Machine-learning estimates, not calculations

{"formula": "B-terminated ZrB2 (0001) covered by Sr (001)", "xc": "ML-r2SCAN+rVV10", "remark": "this method has passed no lab check, and failed one on pairs that react", "interface separation energy [J m⁻²]": 3.03}
{"formula": "Au (100) with a Rh (110) overlayer", "xc": "ML-r2SCAN+rVV10", "work of separation per unit area [J m⁻²]": 3.27}
{"formula": "LiGa (100) with a cubic TaN (100) overlayer", "xc": "ML-r2SCAN+rVV10", "work of separation per unit area [J m⁻²]": 1.63}
{"formula": "MgSiN2 (100) covered by Ir (001)", "xc": "ML-r2SCAN+rVV10", "remark": "this method failed its lab check", "interface separation energy [J m⁻²]": 2.88}
{"formula": "Sm2O2Se (01-11) with a Ni3Sn4 (100) overlayer", "xc": "ML-r2SCAN+rVV10", "remark": "this method failed a lab check: work of separation", "work of separation per unit area [J m⁻²]": 1.31}
{"formula": "Cu2S (100) with a LaMg (110) overlayer", "xc": "ML-r2SCAN+rVV10", "remark": "this method failed a lab check: work of separation", "work of separation per unit area [J m⁻²]": 2.67}
{"formula": "I4/m Nb5Te4(110) on P6/mmm LaCu2(0001)", "xc": "ML-r2SCAN+rVV10", "work of separation per unit area [J m⁻²]": 1.3}
{"formula": "tetragonal PbTiO3 (210) with a Ni3Sn4 (001) overlayer", "xc": "ML-r2SCAN+rVV10", "remark": "this method failed a lab check: work of separation", "work of separation per unit area [J m⁻²]": 1.12}